Estimates from a network trained on simulations for materials that may not exist (not calculations).

We ran ML-r2SCAN on barium palladium platinum silicide (Ba2Pd3PtSi4) [P-4m2] and found that its plasma frequency ωp is 4.4 eV.

When R-3m RbSmS2(10-14) on P2/c MgWO4(110) is calculated with ML-r2SCAN+rVV10 with HSE06 band edges (remark: 4f levels left out), the VBO (film − the substrate) is 2.8 eV.

When the Cu vacancy in VMgCuCaSe4 [Cmc2_1] is calculated with ML-HSE06 (remark: further charges may be stable), the acceptor ionization energy (0/-1) is 0.1 eV.

We ran ML-r2SCAN+rVV10 on SrZrN2(10-14) [R-3m] on a Cu3TaSe4(110) [P-43m] substrate (remark: this method failed a lab check) and found that its work of separation (WoS) is 1.0 J m-2.

We ran ML-r2SCAN on the (210) surface of Hf2NbCo9B3 [P2/m] and found that its work function is 4.5 eV.

We ran ML-r2SCAN on amorphous SiO2 covered by BiRe (remark: a learned potential made the glass) and found that its unrelaxed interfacial separation energy per unit area is 0.0 J m-2.

When the (0001) face of Hf2InC (hafnium indium carbide) [P6_3/mmc] is calculated with ML-RPBE, the energy of adsorption of OH (GGA-RPBE) is -2.6 eV.

When Nb-terminated Nb2AlC(0001) (211 MAX type) with a Co(0001) overlayer is calculated with ML-r2SCAN+rVV10 (remark: this method failed a lab check), the interfacial cleavage energy is 5.1 J m-2.

When TiNi on top of BeTe(001) is calculated with ML-r2SCAN with HSE06 band edges (remark: this method failed a lab check), the Schottky barrier height for electrons is 1.7 eV.

We ran ML-r2SCAN+rVV10 with HSE06 band edges on a H interstitial defect in silver yttrium iodide (Ag3Y2I9) [P-3m1] (in the growth environment that most promotes this defect) (remark: further charges may be stable) and found that its ΔHf (EF = E_VBM + Eg/2) is 1.8 eV.

When Mn2InGaAl2S6Sn2 [Pm] is calculated with ML-r2SCAN+rVV10, the modulus of rigidity (G) is 20 GPa.

We ran ML-r2SCAN+rVV10 on the PtTe/1L SnSe junction and found that its unrelaxed separation energy per unit area is 0.4 J m-2.

When GaO2H(100) [Pnma] on a SnF4(001) [I4/mmm] substrate is calculated with ML-r2SCAN+rVV10 (remark: this method failed a lab check), the work of separation (WoS) is 0.3 J m-2.

When SrPd2InSi [P21/m] is calculated with ML-r2SCAN, the plasma frequency ωp is 4.5 eV.

When the Cu(111)/1L ZrS3 junction is calculated with ML-r2SCAN+rVV10 with HSE06 band edges (remark: this method failed a lab check), the Schottky barrier height for electrons is 0.2 eV.

When the CoF2(100) [P4_2/mnm]/Na3P(0001) [P6_3/mmc] heterointerface is calculated with ML-r2SCAN+rVV10 with HSE06 band edges, the VBO (film − the substrate) is -2.9 eV.